Machine-learning estimates, not calculations

With surrogate HSE06, we obtain for a complex of an interstitial Cr atom and one Cu atom in place of a host Hf atom at nearest-neighbour separation in polar orthorhombic HfO2 (remark: shallow levels aren't counted) a transition level above valence band (+2/+1) of 1.43 eV.